These calculated values have been blurred a little, so none is exact.

Note that the approximate r2SCAN segregation energy at the most favorable site for copper containing dissolved technetium at 500 kelvin is about -0.6 eV.
The approximate r2SCAN prediction for the segregation energy at the most favorable site of tungsten containing dissolved bismuth at 600 kelvin is about -3.16 eV.
The table lists the approximate r2SCAN segregation energy at the most favorable site for Rh in Au at 550 K as about -0.32 eV.
Note on Mg in Pd at 650 K: segregation energy at the most favorable site with approximate r2SCAN is about -0.12 eV.
